Estimated by a model fitted to DFT

When a single Cl atom replacing Si immediately neighbouring the H_i defect in 4H-SiC is calculated with ML-HSE06, the charge-neutral pair binding energy is 2.78 eV.
When K on Al's site next to Zn on Al's site in α-Al2O3 is calculated with ML-predicted HSE06 (remark: shallow levels aren't counted), the ε(0/-1) above the valence band maximum is 1.37 eV.